Properties predicted by machine learning (not simulated directly).

* amorphous Sb66Zr34 oxynitride with 59% N: ML-r2SCAN with HSE06's shift (remark: a learned potential made the glass; this method failed a lab check) index of refraction at 633 nm 2.56